| Compound | Symmetry | System | Functional | Remark | Result |
|---|---|---|---|---|---|
| BaZrTi2As2 | I4mm | - | ML-r2SCAN | - | shear modulus 40.9 GPa |
| junction between β-Al1.5In0.25Ga0.25O3 and β-Ga0.75Al1.25O3, (−201) orientation, at the in-plane lattice constant of β-Al0.5Ga1.5O3 | - | - | an ML model of a dielectric-dependent hybrid + SOC | this method failed a lab check | conduction band offset E_c(β-Al1.25Ga0.75O3) − E_c(β-Al1.5In0.25Ga0.25O3) 0.04 eV |
| Al0.75Ga0.25As0.3125Sb0.6875/In0.5Ga0.5As on GaSb(001) | - | - | ML-HSE06 + SOC | this method failed a lab check | valence band offset E_v(Al0.75Ga0.25As0.3125Sb0.6875) − E_v(In0.5Ga0.5As) 0.01 eV |
| Ca2TaN3 | C2/c | Te on Ta's site | ML-HSE06 | further charges may be stable | (0/−) defect level above the top of the valence band 2.09 eV |
| barium metatitanate(110) surface | Pm-3m, No. 221 | - | ML-r2SCAN | - | ionization potential (IP) 6.24 eV |
| CaSi2O5(22-1) surface | C2/c, No. 15 | from the bulk band edges | ML-HSE06 | - | ionization potential (IP) 8.09 eV |
| Sc8SnGeAu2N4 | P-1, No. 2 | - | ML-r2SCAN | - | estimated electronic band gap 0.00 eV |
| Na2MnAs2 | Pnma, No. 62 | - | ML-r2SCAN | - | unscreened plasma frequency 1.56 eV |